These calculated values have been blurred a little, so none is exact

Compound, Space group, System, Functional, Remark, Result
4H-SiC, -, Mg substituting for Si paired with Sc in place of one Si atom, approximate HSE06, -, fixed-charge binding energy (q = -3) -0.74 eV
θ-Al2O3, -, Si on Al's site next to Si on Al's site, approximate HSE06, -, binding energy associated with Si_Al(-1) + Si_Al(+1) → Si_Al–Si_Al(0) 1.79 eV
monoclinic HfO2, P21/c, single Mg atom replacing Hf with Al on the Hf sublattice as its nearest neighbour, approximate HSE06, the host may rearrange around Al_Hf–Mg_Hf(-1), fixed-charge binding energy for Al_Hf(-1) + Mg_Hf(0) → Al_Hf–Mg_Hf(-1) 1.68 eV
silicon, -, single Pt atom replacing Si and the H interstitial side by side, approximate HSE06, -, binding energy of the 0 complex 1.83 eV